Predictions of a model fitted to DFT for materials that may not exist.

compound & space group & theory & result \\
\hline
BiScS2 & R-3m, No. 166 & ML-r2SCAN & unscreened plasma frequency 4.6 eV \\
YIrMn2Sn2 & P-3m1, No. 164 & ML-r2SCAN & unscreened plasma frequency 3.4 eV \\
ScCoCuGa & F-43m, No. 216 & ML-r2SCAN & unscreened plasma frequency 3.8 eV \\
Ti22Zn18Co9Os3 & Cmmm & ML-r2SCAN & unscreened plasma frequency 1.7 eV \\
LaVOTe2 & C2/m, No. 12 & ML-r2SCAN & unscreened plasma frequency 1.1 eV \\
ZnCu4GeIr2 & P-31m, No. 162 & ML-r2SCAN & unscreened plasma frequency 5.5 eV \\
SrAg2In & Pnma, No. 62 & ML-r2SCAN & unscreened plasma frequency 2.8 eV \\
ScNiPdAl & P63mc, No. 186 & ML-r2SCAN & unscreened plasma frequency 5.0 eV \\
La2CdO & Cmcm, No. 63 & ML-r2SCAN, from the Fermi surface & mean plasma energy ħω_p 3.0 eV \\
Th4CoC3 & Pm-3m, No. 221 & ML-r2SCAN & unscreened plasma frequency 3.4 eV \\
VNi2Bi & I4/mmm, No. 139 & ML-r2SCAN & unscreened plasma frequency 3.2 eV \\
Sr3Ag4Au2 & C2/m, No. 12 & ML-r2SCAN & unscreened plasma frequency 4.6 eV \\
Ni2MoSn & Fm-3m & ML-r2SCAN & unscreened plasma frequency 4.3 eV \\
MgTi4Nb4Mo4Pt3 & P3m1 & ML-r2SCAN & unscreened plasma frequency 2.8 eV \\
Y3Ge2 & P43212, No. 96 & ML-r2SCAN & unscreened plasma frequency 1.4 eV \\
Sc3NiPd2Sn3 & P-62m, No. 189 & ML-r2SCAN & unscreened plasma frequency 2.9 eV \\
Rh3IrZn & Cm, No. 8 & ML-r2SCAN & unscreened plasma frequency 3.6 eV \\
Ti4SiC2S & I-4, No. 82 & ML-r2SCAN & unscreened plasma frequency 2.9 eV \\
CaMg2GaSn & Cmcm & ML-r2SCAN & unscreened plasma frequency 4.0 eV \\
K3Ba2Na3Bi8Te24 & Im-3m, No. 229 & ML-r2SCAN+rVV10, from the Fermi surface & mean plasma energy ħω_p 2.5 eV \\
Sc6Pt2Mo & Immm, No. 71 & ML-r2SCAN & unscreened plasma frequency 1.6 eV \\
La6Zn5Ge & Cmmm & ML-r2SCAN & unscreened plasma frequency 2.7 eV \\
La4CoCu3As4 & P-6m2, No. 187 & ML-r2SCAN & unscreened plasma frequency 1.4 eV \\
V3In7 & C2/m, No. 12 & ML-r2SCAN & unscreened plasma frequency 2.0 eV \\
Sc5Ga3Cu2Ag3Sb6 & C2/m, No. 12 & ML-r2SCAN & unscreened plasma frequency 2.6 eV \\
Pd2CuAl & Fm-3m, No. 225 & ML-r2SCAN & unscreened plasma frequency 7.3 eV \\
La2Au2Ga & P4/mbm, No. 127 & ML-r2SCAN & unscreened plasma frequency 3.8 eV \\
Fe5AgIr6 & Cmmm & ML-r2SCAN & unscreened plasma frequency 3.9 eV \\
Co3HgS4 & P-43m & ML-r2SCAN & unscreened plasma frequency 1.2 eV \\
Pt2SiAs & Pmn21, No. 31 & ML-r2SCAN & unscreened plasma frequency 4.3 eV \\
AlV4SiO8 & F-43m, No. 216 & ML-r2SCAN & unscreened plasma frequency 1.2 eV \\
Sc3Te & P4/mmm, No. 123 & ML-r2SCAN & unscreened plasma frequency 2.8 eV \\